Surrogate-model predictions

According to estimated HSE06, the Pd-on-Si substitution directly beside the F_i defect in 4H-SiC (remark: shallow levels aren't counted) has a 0/-1 level, VBM-referenced of 1.4 eV.

According to ML-HSE06, Na on Hf's site next to Y on Hf's site in HfO2 in Pca21 (remark: shallow levels aren't counted) has a transition level above valence band (0/-1) of 0.97 eV.